{"compound": "La₅Pd₂S(001) surface", "space_group": "I4/mcm", "method": "ML-r2SCAN", "workfunction [eV]": 2.9}
{"compound": "Ac₄MnNiPd₂O₁₂", "space_group": "C2/m", "method": "ML-r2SCAN+U", "average electron effective mass [m0]": 0.9}
{"compound": "Fm-3m Rh(110) on Pnma BaSi2O5(100)", "method": "ML-r2SCAN+rVV10 with HSE06 band edges", "remark": "this method failed a lab check", "n-type SBH [eV]": 2.4}
{"compound": "La₄Ti₂Ge₃C₃", "space_group": "C2/c", "method": "ML-r2SCAN", "unscreened plasma frequency [eV]": 2.0}